Machine-learning estimates, not calculations

compound & method & remark & work of separation W$_{sep}$ [J m⁻²] \\
\hline
I4/mcm Ba$_{3}$TiS$_{5}$(001) covered by I4/mmm Y$_{2}$BiO$_{2}$(001) & ML-estimated r²SCAN+rVV10 & this method failed a lab check: work of separation & 1.12 \\
R-3m Y2C(0001) on Pm-3m Cu3Au(111) & ML-estimated r²SCAN+rVV10 & - & 3 \\
Fm$\bar{3}$m K$_{2}$Se(110) covered by Fm$\bar{3}$m YH$_{2}$(111) & ML-estimated r²SCAN+rVV10 & this method failed a lab check: work of separation & 0.5 \\
Pm$\bar{3}$m LaPd$_{3}$(110) covered by Pm$\bar{3}$m ScAl$_{3}$(100) & ML-estimated r²SCAN+rVV10 & - & 3.68 \\
I4/mmm Na$_{4}$OI$_{2}$(001) covered by Pm$\bar{3}$m BaNbO$_{3}$(100) & ML-estimated r²SCAN+rVV10 & this method failed a lab check: work of separation & 0.41 \\
P63/mmc Ti(0001) on Pa-3 RuTe2(111) & ML-estimated r²SCAN+rVV10 & this method failed a lab check: work of separation & 3.36 \\
Fm$\bar{3}$m Li$_{2}$O(111) covered by P$\bar{3}$m1 BaMg$_{2}$P$_{2}$(10$\bar{1}$1) & ML-estimated r²SCAN+rVV10 & - & 0.54 \\
Pnma Co$_{2}$Si(100) covered by R$\bar{3}$m HgIn(01$\bar{1}$2) & ML-estimated r²SCAN+rVV10 & - & 2.54 \\
R$\bar{3}$c IrF$_{3}$(10$\bar{1}$4) covered by Fm$\bar{3}$m CaO(100) & ML-estimated r²SCAN+rVV10 & - & 1.76 \\
Fm$\bar{3}$m NaCl(100) covered by Im$\bar{3}$m V(100) & ML-estimated r²SCAN+rVV10 & this method failed a lab check: work of separation & 0.33 \\
Fm$\bar{3}$m SrO(100) covered by C2/m Hf$_{2}$Te(001) & ML-estimated r²SCAN+rVV10 & this method failed a lab check: work of separation & 1.01 \\
Fm$\bar{3}$m PbS(110) covered by P6$_{3}$/mmc RhTe(10$\bar{1}$0) & ML-estimated r²SCAN+rVV10 & this method failed a lab check: work of separation & 0.71 \\